Estimates from a network trained on simulations for real and hypothetical materials (not simulated directly).

ML-r2SCAN+rVV10 with HSE06 band edges gives the Rh (001)–LaPO<sub>4</sub> (010) interface an electron barrier of 4.00 eV.